These calculated values have been blurred a little, so none is exact

| compound | symmetry | system | functional | remark | result |
|---|---|---|---|---|---|
| 4H-SiC | P63mc | N at an interstitial site with a single N atom replacing C as its nearest neighbour | approximate HSE06 | - | transition level for +2/+1 relative to the VBM 0.87 eV |
| rhombohedral YOF | - | +2 state of mobile interstitial Ni, unpaired electrons: 2 | approximate r2SCAN | In r2SCAN the search met a form with two or more host atoms on other elements' sites, 2.5 eV under the path's top | migration energy (within the (0 0 1) plane) 2.59 eV |
| orthorhombic Si2N2O | - | B on Si's site next to a vacancy of O | approximate HSE06 | - | transition level above valence band (+1/0) 2.76 eV |
| HfO2 | Pca21 | nearest-neighbour pair of an interstitial H atom and an empty O lattice site | approximate HSE06 | - | -1/-3 thermodynamic level (from VBM) 5.43 eV |
| hafnon, HfSiO4 | - | B on Si's site next to a vacancy of O | approximate HSE06 | B_Si–v_O(-4) has rearranged away from the named sites; some electrons of B_Si–v_O(-4) may be the host's own; B_Si–v_O(-4) may not be converged; some electrons of v_O(-3) may be the host's own | association energy for B_Si(-1) + v_O(-3) → B_Si–v_O(-4) -1.51 eV |
| rhombohedral perovskite LaAlO3 | - | substitutional magnesium on the aluminum sublattice next to magnesium in place of one aluminum atom | approximate HSE06 | - | pair binding energy for a Fermi level at mid-gap -0.29 eV |
| diamond cubic Si | Fd-3m | Au_Si-F_i pair | approximate HSE06 | - | transition level above valence band (+2/+1) -0.06 eV |
| monoclinic ZrO2 | - | Cl_O-Mg_Zr complex | approximate HSE06 | the host may rearrange around Cl_O–Mg_Zr(+1) | transition level below conduction band (+1/-1) 4.43 eV |
| α-quartz SiO2 | - | C on Si's site next to interstitial K | approximate HSE06 | - | thermodynamic +2/+1 level above the valence band 0.93 eV |
| α-Al2O3 | - | missing oxygen atom | approximate HSE06 | - | transition level above valence band (+1/0) 4.1 eV |
| beta-Si3N4 | P63/m | Hf-on-Si substitution as a nearest neighbour of Al on the Si sublattice | approximate HSE06 | some electrons of Al_Si–Hf_Si(-2) may be the host's own | transition level above valence band (-1/-2) 5.38 eV |
| diamond (C) | - | Ge in place of one C atom paired with Mg in place of one C atom | approximate HSE06 | - | +1/0 level, VBM-referenced 0.44 eV |